Output of a DFT surrogate (not calculations)

According to ML-DFT (r2SCAN), orthorhombic CuNb<sub>12</sub>Ti<sub>4</sub>O<sub>5</sub> (Amm2, orthorhombic) has a bulk modulus K of 203 GPa.

At the ML-r2SCAN with HSE06's shift level, amorphous La34S66 (remark: a learned potential made the glass; this method failed a lab check) shows an estimated Tauc band gap of 2.95 eV.

At the ML-DFT (r2SCAN) level, a PtBi contact on InAs(110) shows a specific interfacial energy of 0.47 J/m2.

According to ML-DFT (r2SCAN), rhombohedral SnZr<sub>2</sub>PbO<sub>6</sub> (R3, rhombohedral) has a heat of formation of -2.67 eV atom⁻¹.

At the ML-r2SCAN with HSE06 band edges level, the Br<sub>O</sub> defect in rhombohedral BaZr<sub>4</sub>P<sub>6</sub>O<sub>24</sub> (R-3, rhombohedral) (under the most favorable growth conditions for the defect) (remark: further charges may be stable) shows a formation energy (E<sub>F</sub> = E<sub>g</sub>/2) of 1.46 eV.

According to ML-r2SCAN+rVV10 with HSE06 band edges, the Pnma CaTiO<sub>3</sub>(001)/P-4m2 InGaSb<sub>2</sub>(100) [zincblende (110)] heterointerface has a VBM of CaTiO<sub>3</sub> relative to InGaSb<sub>2</sub> of -3.68 eV.

According to ML-DFT (r2SCAN), Ti2Ga on GaN(000-1) has a specific interfacial energy of -0.78 J/m2.

At the ML-r2SCAN with HSE06 band edges level, a WNi<sub>4</sub> contact on H-terminated diamond(111) (remark: this method failed a lab check) shows an n-type Schottky barrier of 4.72 eV.